{"compound": "In0.25Ga0.75As–In0.6875Al0.3125As0.125P0.875 heterointerface (substrate: GaAs(110))", "method": "ML-HSE06+SOC", "remark": "this method failed a lab check", "hole barrier from the first layer into the second [eV]": 0.54}
{"compound": "(10-13)-oriented InTiSbO6 surface", "space_group": "#163", "method": "an ML model of the study of adsorption in HSE06 (starting from r2SCAN's structures)", "adsorption energy of H by HSE06 [eV]": -0.79}
{"compound": "Ca3Ru2O7 (bilayer calcium ruthenate)", "space_group": "#13", "system": "(32-1) facet", "method": "ML-DFT (r2SCAN)", "surface energy [J/m2]": 1.24}
{"compound": "Mn3Fe3Ni2O8", "space_group": "#8", "method": "ML-r2SCAN+rVV10", "formation energy [eV/atom]": -1.56}
{"compound": "YO2", "space_group": "#139", "method": "ML-DFT (r2SCAN)", "estimated band gap [eV]": 3.41}
{"compound": "Ca2CdO3", "space_group": "#113", "method": "ML-DFT (r2SCAN)", "electronic permittivity by r2SCAN": 3.83}
{"compound": "BaTi0.5Ge0.5O3–NaTa0.5Sb0.5O3 heterointerface (substrate: PbTiO3(001))", "method": "an ML model of a dielectric-dependent hybrid+SOC", "remark": "this method failed a lab check", "hole barrier from the first layer into the second [eV]": 0.62}
{"compound": "Y2ZnTe4", "space_group": "#62", "method": "ML-r2SCAN+rVV10", "electron effective mass [m_e]": 0.52}
{"compound": "NaScMo2O8", "space_group": "I-4", "method": "ML-hybrid DFT (HSE06)", "formation energy [eV/atom]": -2.34}
{"compound": "amorphous Ga–Ge–Te–Se (8 at.% Ga, 46 at.% Ge, 10 at.% Te and 36 at.% Se)", "method": "an ML model of a learned potential", "density [g/cm³]": 4.85}
{"compound": "CdSe (000-1)–PdIn interface", "method": "ML-DFT (r2SCAN)", "interface energy [J/m²]": 0.66}
{"compound": "BiZnInF6", "space_group": "#149", "method": "ML-DFT (r2SCAN)", "electron effective mass [m_e]": 1.05}
{"compound": "Mg4PdSe5", "space_group": "P63/mcm", "method": "ML-r2SCAN+rVV10", "shear modulus [GPa]": 32.4}
{"compound": "K2Li3CoPO7", "space_group": "Pmn21", "method": "ML-r2SCANh", "electronic permittivity": 2.69}
{"compound": "Ho2CrS4", "space_group": "Pca21", "method": "ML-DFT (r2SCAN)", "electron effective mass [m_e]": 0.69}
{"compound": "(11-1)-oriented Al4Si2C5 surface", "space_group": "#1", "system": "from the bulk band edges", "method": "ML-DFT (r2SCAN)", "ionization potential [eV]": 4.90}